Calculated results with some random noise added

Task: estimate the approximate HSE06 result for the Ba_Hf–Al_Hf center in m-hafnium oxide.
Answer: binding energy (positive if they attract) (Al_Hf(-1) + Ba_Hf(-2) → Al_Hf–Ba_Hf(-3)) 0.5 eV